Values estimated by a neural network for real and hypothetical materials (not first-principles results):

Formula & Theory & Remark & Electron barrier [eV] \\
\hline
P63/mmc NiSb(10-10) on I-42d MgGeP2(001) & ML-r²SCAN+rVV10 with HSE06 band edges & this method failed a lab check & 1.2 \\
hexagonal Sr (10-11) contact to lorándite TlAsS$_{2}$ (001) & ML-r²SCAN+rVV10 with HSE06 band edges & this method failed a lab check & 0.6 \\
Pm-3m YAg(111) on Fm-3m MgSe(100) & ML-r²SCAN+rVV10 with HSE06 band edges & this method failed a lab check & 0.2 \\
face-centered cubic Au (111) contact to cubic CdSe (111)A & ML-r²SCAN+rVV10 with HSE06 band edges & this method failed a lab check & 0.5 \\
face-centered cubic Rh (111) contact to cubic ZnS (110) & ML-r²SCAN+rVV10 with HSE06 band edges & this method failed a lab check & 1.2 \\
P63/mmc V2AlC(0001) on R-3m NaTlO2(10-14) & ML-r²SCAN+rVV10 with HSE06 band edges & this method failed a lab check & -0.5 \\
tetragonal NbP (101) contact to orthorhombic PdF$_{4}$ (010) & ML-r²SCAN+rVV10 with HSE06 band edges & this method failed a lab check & 0.8 \\
orthorhombic Pd$_{3}$B (001) contact to tetragonal SrTiN$_{2}$ (001) & ML-r²SCAN+rVV10 with HSE06 band edges & this method failed a lab check & 0.7 \\
TaN (11-20) [P-62m] contact to cubic GaSb (100) & ML-r²SCAN+rVV10 with HSE06 band edges & this method failed a lab check & 0.8 \\
I4/mcm CoSn2(100) on R-3m Bi2Se3(0001) & ML-r²SCAN+rVV10 with HSE06 band edges & this method failed a lab check & -0.8 \\
orthorhombic NiGe (101) contact to orthorhombic InS (010) & ML-r²SCAN+rVV10 with HSE06 band edges & this method failed a lab check & 0.9 \\
P-3m1 PtSe2(0001) on Ia-3d Y3Al5O12(100) & ML-r²SCAN+rVV10 with HSE06 band edges & this method failed a lab check & 3.4 \\
MAX-phase Ti$_{2}$GaN (0001) contact to B3 AlSb (110) & ML-r²SCAN+rVV10 with HSE06 band edges & this method failed a lab check & 0.8 \\
hexagonal C (0001) contact to tetragonal AgGaSe$_{2}$ (110) & ML-r²SCAN+rVV10 with HSE06 band edges & this method failed a lab check & 0.1 \\
cubic LaMg (100) contact to orthorhombic KAs (001) & ML-r²SCAN+rVV10 with HSE06 band edges & this method failed a lab check & 0.4 \\
3C-Ag (111) contact to rhombohedral CuAlO$_{2}$ (01-12) & ML-r²SCAN+rVV10 with HSE06 band edges & this method failed a lab check & 1.4 \\
cubic ScAl$_{3}$ (110) contact to rhombohedral BaTiO$_{3}$ (11-20) & ML-r²SCAN+rVV10 with HSE06 band edges & this method failed a lab check & 0.3 \\
cubic ScPt$_{3}$ (100) contact to B3 BeTe (110) & ML-r²SCAN+rVV10 with HSE06 band edges & this method failed a lab check & 1.5 \\
hexagonal Ti$_{2}$InN (0001) contact to orthorhombic P (010) & ML-r²SCAN+rVV10 with HSE06 band edges & this method failed a lab check & 0.3 \\
P213 RhSi(100) on P63/m LaBr3(10-10) & ML-r²SCAN+rVV10 with HSE06 band edges & this method failed a lab check & 1.3 \\
orthorhombic BaPd (010) contact to α-GaF$_{3}$ (0001) & ML-r²SCAN+rVV10 with HSE06 band edges & this method failed a lab check & 0.6 \\
rhombohedral Ni$_{3}$Se$_{2}$ (10-11) contact to hexagonal WS$_{2}$ (0001) & ML-r²SCAN+rVV10 with HSE06 band edges & this method failed a lab check & 0.7 \\
Pm-3m ThTe(110) on P2/c MgWO4(010) & ML-r²SCAN+rVV10 with HSE06 band edges & this method failed a lab check & 0.3 \\
Pnma IrSi(010) on Pm-3m PbTiO3(110) & ML-r²SCAN+rVV10 with HSE06 band edges & this method failed a lab check & 0.2 \\
Fm-3m YH2(111) on Ia-3 Y2O3(110) & ML-r²SCAN+rVV10 with HSE06 band edges & this method failed a lab check & 1.2 \\
NaCl-type TbAs (100) contact to trigonal PtS$_{2}$ (0001) & ML-r²SCAN+rVV10 with HSE06 band edges & this method failed a lab check; 4f levels left out & 0.3 \\
P63/mmc Ti2AlC(0001) on Fm-3m CaS(100) & ML-r²SCAN+rVV10 with HSE06 band edges & this method failed a lab check & 0.1 \\
Fm-3m Ag(111) on Ia-3 Gd2O3(110) & ML-r²SCAN+rVV10 with HSE06 band edges & this method failed a lab check; 4f levels left out & 2.5 \\
Immm V3B4(001) on P4mm PbTiO3(210) & ML-r²SCAN+rVV10 with HSE06 band edges & this method failed a lab check & 0.4 \\
tetragonal CoPt (001) contact to orthorhombic Ge$_{2}$ON$_{2}$ (110) & ML-r²SCAN+rVV10 with HSE06 band edges & this method failed a lab check & 1.5 \\
tetragonal Ti$_{5}$Se$_{4}$ (100) contact to cubic ZnS (110) & ML-r²SCAN+rVV10 with HSE06 band edges & this method failed a lab check & 0.9 \\
WC-type ZrTe (10-10) contact to trigonal CaI$_{2}$ (0001), fit 2 & ML-r²SCAN+rVV10 with HSE06 band edges & this method failed a lab check & 2.2 \\